Surrogate-model predictions for known or invented materials (not first-principles results)

Ti$_5$As$_3$ (space group P6$_3$/mcm) by ML-DFT-r2SCAN → electron-phonon resistivity at 300 K 128 uOhm cm
LiGaGe (space group P63mc), (10-10) surface by ML-r2SCAN+rVV10 → WF 3.11 eV
SrTe (space group Fm$\bar{3}$m), (100) surface, from the bulk band edges by ML-r2SCAN+rVV10 → IP 4.73 eV
NiSi$_2$(111) (fluorite type) covered by Mo(110) by ML-r2SCAN+rVV10 (remark: this method failed a lab check) → interface separation energy 3.90 J/m2